# A fitted model's guesses for known or invented materials (not simulated directly)

According to ML-r2SCAN with hybrid band edges, the Dy2Si2O7/GaSb interface (remark: a learned potential made the glass; this method failed a lab check; 4f levels left out) has a ΔEc (Dy2Si2O7 relative to GaSb) of 2.94 eV. At the ML-r2SCAN with hybrid band edges level, the Ba0.8Ga0.2O0.8N0.2/GaN interface (remark: a learned potential made the glass; this method failed a lab check) shows a ΔEc (Ba0.8Ga0.2O0.8N0.2 relative to GaN) of 0.29 eV. According to ML-r2SCAN with hybrid band edges, amorphous Ca0.5P0.5O1.5N0.17 on monolayer WSe2 (remark: a learned potential made the glass; this method failed a lab check) has a ΔEc (Ca0.5P0.5O1.5N0.17 relative to WSe2) of 2.81 eV. According to ML-r2SCAN with hybrid band edges, the Hf0.8Ge0.2O1.2/SiGe interface (remark: a learned potential made the glass; this method failed a lab check) has a ΔEc (Hf0.8Ge0.2O1.2 relative to SiGe) of 1.75 eV. According to ML-r2SCAN with hybrid band edges, the Be0.6Hf0.4O1.4/Ga2AsSb interface (remark: a learned potential made the glass; this method failed a lab check) has a ΔEc (Be0.6Hf0.4O1.4 relative to Ga2AsSb) of 3.04 eV. According to ML-r2SCAN with hybrid band edges, amorphous Lu0.7Hf0.3O1.2N0.3 on monolayer MoS2 (remark: a learned potential made the glass; this method failed a lab check) has a ΔEc (Lu0.7Hf0.3O1.2N0.3 relative to MoS2) of 2.80 eV. According to ML-r2SCAN with hybrid band edges, the Al0.8Y0.2O1.5/GaN interface (remark: a learned potential made the glass; this method failed a lab check) has a ΔEc (Al0.8Y0.2O1.5 relative to GaN) of 2.26 eV. According to ML-r2SCAN with hybrid band edges, the Hf0.6Zn0.4O1.6/Si interface (remark: a learned potential made the glass; this method failed a lab check) has a ΔEc (Hf0.6Zn0.4O1.6 relative to Si) of 0.97 eV. At the ML-r2SCAN with hybrid band edges level, amorphous B0.5Ge0.5O1.5N0.17 on 4H-SiC (remark: a learned potential made the glass; this method failed a lab check) shows a ΔEc (B0.5Ge0.5O1.5N0.17 relative to 4H-SiC) of 1.41 eV. At the ML-r2SCAN with hybrid band edges level, the DyTaO4/GaN interface (remark: a learned potential made the glass; this method failed a lab check; 4f levels left out) shows a ΔEc (DyTaO4 relative to GaN) of 1.61 eV. At the ML-r2SCAN with hybrid band edges level, the Tm0.6Ga0.4O1.5/MoTe2 monolayer interface (remark: a learned potential made the glass; this method failed a lab check; 4f levels left out) shows a ΔEc (Tm0.6Ga0.4O1.5 relative to MoTe2) of 1.65 eV. According to ML-r2SCAN with hybrid band edges, the Ti0.9Sm0.1S1.19N0.51/Ge7Sn interface (remark: a learned potential made the glass; this method failed a lab check; 4f levels left out) has a ΔEc (Ti0.9Sm0.1S1.19N0.51 relative to Ge7Sn) of 1.28 eV. At the ML-r2SCAN with hybrid band edges level, the Al0.8Hf0.2O0.97N0.42/SiGe interface (remark: a learned potential made the glass; this method failed a lab check) shows a ΔEc (Al0.8Hf0.2O0.97N0.42 relative to SiGe) of 1.71 eV. At the ML-r2SCAN with hybrid band edges level, amorphous Be0.6Sn0.4O1.4 on GaN (remark: a learned potential made the glass; this method failed a lab check) shows a ΔEc (Be0.6Sn0.4O1.4 relative to GaN) of 0.05 eV. At the ML-r2SCAN with hybrid band edges level, the Hf2La2O7/GaN interface (remark: a learned potential made the glass; this method failed a lab check) shows a ΔEc (Hf2La2O7 relative to GaN) of 1.85 eV. According to ML-r2SCAN with hybrid band edges, the Si0.7Ga0.3O1.85/InAs interface (remark: a learned potential made the glass; this method failed a lab check) has a ΔEc (Si0.7Ga0.3O1.85 relative to InAs) of 3.80 eV.